Rough figures, taken from calculations and perturbed at random

{"formula": "α-Al2O3", "sg": "R-3c", "case": "C on Al's site next to Y on Al's site", "xc": "approximate HSE06", "transition level ε(0/+) measured from the VBM [eV]": 4.57}
{"formula": "baddeleyite (ZrO2)", "case": "nearest-neighbor Ca_Zr–Ca_Zr pair", "xc": "approximate HSE06", "remark": "the host may rearrange around Ca_Zr–Ca_Zr(-2)", "transition level ε(4−/2−) measured from the VBM [eV]": 1.68}
{"formula": "ordered Hf0.5Zr0.5O2", "sg": "Pc", "case": "nearest-neighbor La_Hf–V_O pair, ordered alloy", "xc": "approximate HSE06", "transition level ε(−/0) measured from the VBM [eV]": 4.64}
{"formula": "4H-SiC", "case": "nearest-neighbor B_C–Be_Si pair", "xc": "approximate HSE06", "remark": "B_C–Be_Si can rearrange into a lower defect", "transition level ε(2−/−) measured from the VBM [eV]": 2.66}
{"formula": "baddeleyite-type HfO2", "case": "nearest-neighbor Ba_Hf–V_O pair", "xc": "approximate HSE06", "remark": "the host may rearrange around Ba_Hf–v_O(+2); a lower state of Ba_Hf–v_O(+2) may be missing", "transition level ε(0/2+) measured from the VBM [eV]": 1.41}
{"formula": "quartz (SiO2)", "sg": "P3_221", "case": "nearest-neighbor Al_Si–Zr_Si pair", "xc": "approximate HSE06", "remark": "the host may rearrange around Al_Si–Zr_Si(+1)", "transition level ε(0/+) measured from the VBM [eV]": 0.34}
{"formula": "GaN", "case": "nearest-neighbor C_N–Mn_Ga pair", "xc": "approximate HSE06", "transition level ε(−/0) measured from the VBM [eV]": 1.4}
{"formula": "bixbyite Sc2O3", "case": "nearest-neighbor F_O–V_Sc pair", "xc": "approximate HSE06", "remark": "the host may rearrange around F_O–v_Sc(+2); the host may rearrange around F_O–v_Sc(+1)", "transition level ε(+/2+) measured from the VBM [eV]": 0.28}
{"formula": "hexagonal La2O3", "sg": "P-3m1", "case": "Ge on La's site next to Ge on La's site", "xc": "approximate HSE06", "remark": "the host may rearrange around Ge_La–Ge_La(+3)", "transition level ε(2+/3+) measured from the VBM [eV]": 0.43}
{"formula": "sinoite (Si2N2O)", "case": "nearest-neighbor N_O–H_i pair", "xc": "approximate HSE06", "transition level ε(2−/0) measured from the VBM [eV]": 5.7}
{"formula": "MgO", "sg": "Fm-3m", "case": "F on O's site next to Ga on Mg's site", "xc": "approximate HSE06", "transition level ε(0/2+) measured from the VBM [eV]": 4.81}
{"formula": "AlN", "case": "nearest-neighbor B_Al–H_i pair", "xc": "approximate HSE06", "transition level ε(−/+) measured from the VBM [eV]": 3.55}
{"formula": "beta-Si3N4", "sg": "P63/m", "case": "C on N's site next to O on N's site", "xc": "approximate HSE06", "transition level ε(+/2+) measured from the VBM [eV]": 0.9}
{"formula": "beta-Ga2O3", "case": "nearest-neighbor Be_Ga–C_O pair", "xc": "approximate HSE06", "transition level ε(+/3+) measured from the VBM [eV]": 2.56}
{"formula": "GaSb", "case": "nearest-neighbor Ga_Sb–V_Sb pair", "xc": "approximate HSE06", "remark": "Ga_Sb–v_Sb(0) may not be converged; Ga_Sb–v_Sb can rearrange into a lower defect", "transition level ε(−/0) measured from the VBM [eV]": 0.05}